tetragonal Mn3IrCu4 (P4/mmm) / ML-r²SCAN / hyperbolic window width: 0.00 eV
tetragonal In2AuAl2 (P4/mbm) / ML-r²SCAN / hyperbolic window width: 0.00 eV
monoclinic Ni3MnMo2 (P2/m) / ML-r²SCAN / hyperbolic window width: 0.00 eV
monoclinic Ca3Al4Si2 (C2/m) / ML-r²SCAN / hyperbolic window width: 0.00 eV
rhombohedral La5Ru19P12 (R32) / ML-r²SCAN / hyperbolic window width: 0.00 eV
BaAu2SbN (P21/m) / ML-r²SCAN+rVV10 / hyperbolic window width: 0.00 eV
Sr2Mg15Pd2 (R-3m) / ML-r²SCAN / hyperbolic window width: 0.00 eV
Co2RuB (Cmcm) / ML-r²SCAN / hyperbolic window width: 0.00 eV
rhombohedral ZrCu4Si2 (R-3m) / ML-r²SCAN / hyperbolic window width: 0.00 eV
orthorhombic Ti3PdSb7 (Pnma) / ML-r²SCAN / hyperbolic window width: 0.00 eV
monoclinic ZnGa6Sb (C2/m) / ML-r²SCAN / hyperbolic window width: 0.00 eV
orthorhombic La2ScHfPt2 (Ibam) / ML-r²SCAN / hyperbolic window width: 0.00 eV